ZnPtS3 in Pnma | ML-DFT (r2SCAN) | formation energy -0.6 eV atom⁻¹
TiMn5Al4 in P2/m, no. 10 | ML-DFT (r2SCAN) | estimated band gap 0.0 eV
Hf4Mg3MoO4 in I4mm, no. 107, (110) surface | ML-DFT (r2SCAN) | E_vac − EF 3.3 eV
NdBi2O4I in P4/mmm, no. 123 | ML-DFT (r2SCAN) | mh 0.8 m₀